Formula  Symmetry  Functional  Valence band maximum below the vacuum level [eV]
monoclinic K$_2$Cr$_2$O$_7$ (010) surface  P2$_1$/c  ML-r²SCAN+U+rVV10  7.37
orthorhombic SO$_2$F$_2$ (100) surface  Fdd2  ML-r²SCAN+rVV10  9.39